Surrogate-model predictions

compound, theory, remark, work of separation [J m-2]
cubic BaMoO3(100) deposited on body-centered tetragonal In(101), surrogate r²SCAN+rVV10, -, 1.13
cubic LaB6(111) deposited on ε-GaSe(0001), surrogate r²SCAN+rVV10, this method failed a lab check: work of separation, 0.34
WC-type MoP(0001) deposited on rutile IrO2(101), surrogate r²SCAN+rVV10, -, 5.03
tetragonal FeNi(001) deposited on hexagonal Sc5Si3(0001), surrogate r²SCAN+rVV10, -, 3.48
Pmc21 ScAlN2(110) [wurtzite (10-10)] on Pnma BaBr2(100), surrogate r²SCAN+rVV10, -, 0.73
I-42d CdSnP2(110) on Fm-3m Mg2Sn(110), surrogate r²SCAN+rVV10, -, 1.13
orthorhombic InBr(010) deposited on orthorhombic PbCl2(100), surrogate r²SCAN+rVV10, -, 0.23
trigonal Co2AlSi2(0001) deposited on cubic K2PdCl6(111), surrogate r²SCAN+rVV10, this method failed a lab check: work of separation, 0.86
fcc Rh(100) deposited on rhombohedral Sr3P2O8(0001), surrogate r²SCAN+rVV10, this method failed a lab check: work of separation, 0.75
orthorhombic V3B4(112) deposited on orthorhombic Ba2ZnAs2(010), surrogate r²SCAN+rVV10, this method failed a lab check: work of separation, 1.16
rhombohedral LaCuO3(01-12) deposited on orthorhombic PdS2(001), surrogate r²SCAN+rVV10, this method failed a lab check: work of separation, 1.04
fcc Cu(111) deposited on TiSi2(010) [Cmcm], surrogate r²SCAN+rVV10, -, 3.18
tetragonal BaZrN2(001) deposited on cubic Cs2TeCl6(110), surrogate r²SCAN+rVV10, -, 0.51
I-4 Ti3Ge(101) on Pm-3m HfRu(110), surrogate r²SCAN+rVV10, -, 3.73
P42/mnm MoO2(101) on Pm-3m FeNi3(111), surrogate r²SCAN+rVV10, -, 2.31
face-centered cubic Ag(110) deposited on tetragonal Ba3In2O6(001), surrogate r²SCAN+rVV10, this method failed a lab check: work of separation, 1.09